# Values estimated by a neural network for possibly hypothetical materials (not simulated directly)

crystal; symmetry; theory; bulk modulus B [GPa]
CoDy2C6; P4/mbm; ML-r2SCAN; 152
In3Cr3Rb2; Amm2; ML-r2SCAN; 24.2
NiCo8V6Ge2N; P-6m2; ML-r2SCAN; 224
Y2CaPd4Ga3; P-4m2; ML-r2SCAN; 95
Ni2CuCa4Ge5; R32; ML-PBEsol; 71
MgZrNb6Sb2O21; Cm; ML-r2SCAN; 114
Ra3Pr2AmPaNiO11; P-1; ML-r2SCAN; 112
CaBiO5P; P21/c; ML-r2SCAN; 68
MnMo2N; P63/mmc; ML-r2SCAN; 218
AlInCo2O6; P212121; ML-r2SCAN+U; 229
Sc15Bi16LuO48; P-1; ML-r2SCAN; 102
LiSn; P21/m; ML-r2SCAN; 34.8